About these data: all values are estimated by a machine-learned model of the named method and are neither calculated nor measured. Some random noise has been added.

ML-estimated HSE06 neutral complex binding energy for one F atom adsorbed on the sheet with one Mo atom adsorbed on the sheet as its nearest neighbour in monolayer MoTe2: 1.25 eV.
For reference, the ML-estimated HSE06 interstitial-to-cluster binding energy for a single Be2V defect in Ge after capturing the Mo_i defect (remark: all defects neutral) is 2.60 eV.
The ML-estimated HSE06 functional places the trap binding energy (last interstitial only, all species neutral, positive if trapped) for Ge containing an extra O atom between lattice sites attached to the PV complex at about 1.3 eV.
For a system consisting of N-ended TaN(11-21) (ε-TaN structure) coated with Ni(001), with 1.2e15 B atoms per square centimetre at the boundary (remark: not checked against measurements), the ML-estimated r2SCAN relaxed separation work is 2.8 J/m².
This section concerns the Zr interstitial at the interface that Ge(001) forms with amorphous Sc0.9Si0.1O1.55 (remark: an idealized interface; a learned potential made the glass), whose dopant segregation energy (best interface site relative to the semiconductor interior, negative if the interface is preferred) in ML-estimated r2SCAN is about -5.7 eV.
For the Nb (bcc)/SiGe(110) interface with substitutional Sn (remark: an idealized interface), the segregation energy (dopant energy at the best interface site minus that inside the semiconductor) expected from ML-estimated r2SCAN is -0.4 eV.
Checked the ML-estimated r2SCAN relaxed adhesion energy (work per area to split the interface, minimized over which surface keeps the impurity) for the Ag(111)/ZrO2(001) (tetragonal zirconia structure) boundary decorated with 5.4e14 atoms/cm² of O (remark: not checked against measurements) and got 1.26 J/m2.
In this work, the best-site segregation energy (interface minus semiconductor interior) for B on a host lattice site at the interface between BaSi6 (relaxed from COD 8103027) and Si(001) (remark: an idealized interface) at the ML-estimated r2SCAN level is -0.19 eV.
Property: interface segregation energy; system: one Cl atom in an interstitial position at the interface of Bi on SiGe(001) (remark: an idealized interface); ML-estimated r2SCAN value: -3.1 eV.
Density functional theory with ML-estimated HSE06 puts the neutral-pair binding energy for a complex of a substitutional Zr atom and Nb substituting for Ge at nearest-neighbour separation in Ge at 2.1 eV.
The ML-estimated HSE06 number for the binding energy (drop in energy from two distant neutral defects to one neutral pair) of interstitial vanadium directly beside one Na atom in place of a host Si atom in Si3N4 is 6.0 eV.
In this work, the energy of segregation (dopant at the optimal interface site minus dopant in the semiconductor) for the Sc_i defect at the Si(111) face beneath a layer of Sb (arsenic type) (remark: an idealized interface) at the ML-estimated r2SCAN level is -2.5 eV.
Note that the ML-estimated HSE06 incremental interstitial binding energy for one Cu atom in an interstitial position added to a vacancy with four Se on neighbouring lattice sites in silicon (remark: all defects neutral) is 1.3 eV.
ML-estimated r2SCAN puts the work of separation (relaxed separated slabs minus the joined interface, per unit area, with the impurity on its preferred side) for an interface holding 0.85 ML of H between Au(001) and NaF(001) (rock salt structure) (remark: not checked against measurements) at 0.1 J/m².
Note that the ML-estimated HSE06 interstitial binding energy (relative to the existing neutral cluster and a distant neutral interstitial, positive if bound) for the F_i defect held at the Sb3V complex in silicon is about 2.13 eV.
The ML-estimated r2SCAN result for the segregation energy (best interface site versus semiconductor bulk, negative values favour pile-up) of the LaCu2 (relaxed from COD 1524225)/Si(001) heterointerface hosting Se occupying one Si site (remark: an idealized interface) is -2.90 eV.
